| crystal | symmetry | system | functional | formation energy [eV] |
|---|---|---|---|---|
| tetragonal AgAl3As2S2 | P-4m2 | neutral vacant silver site, Ag-rich | ML-r2SCAN+rVV10 | 0.71 |